Estimated by a model fitted to DFT

surrogate r2SCAN+rVV10 predicts that Ag2F(01-11)/Na2S(110) (remark: this method failed a lab check: work of separation) has a work of separation W_sep of 1.23 J/m2. surrogate r2SCAN+rVV10 predicts that I4/mcm W2B(001) on Fm-3m CeO2(110) (remark: this method failed a lab check: work of separation) has a work of separation W_sep of 2.73 J/m2. surrogate r2SCAN+rVV10 predicts that Rh(110)/CuGaSe2(110) (remark: this method failed a lab check: work of separation) has a work of separation W_sep of 2.6 J/m2. surrogate r2SCAN+rVV10 gives P42/mnm CrO2(110) on Pm-3m TiIr3(100) a work of separation W_sep of 3.09 J/m2. surrogate r2SCAN+rVV10 predicts that SrGa4O7(100)/WS2(0001) has a work of separation W_sep of 0.32 J/m2. surrogate r2SCAN+rVV10 predicts that NbSb2(10-1)/V6Si5(010) has a work of separation W_sep of 2 J/m2. surrogate r2SCAN+rVV10 gives FeNi3(111)/MoP(10-11) a work of separation W_sep of 4.23 J/m2. surrogate r2SCAN+rVV10 predicts that R-3m Sb(0001) on I4/m Hf5Te4(110) has a work of separation W_sep of 0.55 J/m2.